Estimates, from a fitted model

Columns: ML-estimated band gap [eV]; ML-estimated volume per atom [Å³]; ML-estimated thermal conductivity κ [W/(m K)]; ML-estimated Debye temperature θ_D [K]; ML-estimated bulk modulus [GPa]
MnAlO₂ is 3.2 9.95 12.6 652 177
RbEuSiSe₄ is 1.4 29.1 0.94 163 24.6
Sr₂Nb₂PtS₈ is 1.3 22.4 1.17 252 51
Sc1.5Fe0.5TeO6 is 2.9 11.48 5.7 560 177
Ge₂NCl₅ is 4.9 27.9 1.53 158 10.4
K₂PS₄Cu₂ is 2.8 21.8 1.11 262 35.0
Cd0.7Zn0.3S is 2.7 23.4 5.6 246 64
DyCr₂O₄F is 2.9 11.26 3.36 506 155
Na₃CrBrO₄ is 2.8 16.79 1.67 290 32.3
Sb₁.₁₄₆₈As₀.₀₇₃₂Bi₀.₇₅S₃.₀₄ is 1.4 24.5 0.69 201 32.1
R-3 Al0.9InGa0.1B2O6 is 5.7 9.18 8.6 682 175
AgAlGeSe₄ is 2.2 24.6 0.71 215 38.1
AgSn₀.₆₅Sb₀.₃₅Se₂ is 0.78 24.6 0.335 173 49.4
Ba0.2Sr1.8MnGe2Se6O is 2.4 26.3 0.83 208 40.3
BaEuNaSe₃ is 1.7 29.1 1.45 189 38.2
CsK₆Bi₃Se₈ is 1.5 34.1 0.487 148 17.3
Ge₁.₉₂Si₂₂.₀₈H₁₂ is 1.7 17.66 8.4 387 30.5
CaW₀.₂₆Mo₀.₇₄O₄ (I4₁/a, no. 88) is 4.3 13.03 3.26 379 80
Al0.81Ga0.19P0.559Sb0.441 is 1.7 23.8 9.8 367 73
HB1.98Al0.02 is 2.7 8.75 17.0 703 39.7
Na₂TiSi₃O₉ is 4.1 12.06 2.74 594 78
P1 NaLiP2Se4 is 1.8 23.3 1.27 206 22.4
KZn₄BiTe₃Se₃ is 1.2 27.7 0.70 183 31.7
Zr₀.₉₄Ti₀.₀₆S₃ is 1.9 20.5 4.35 301 45.5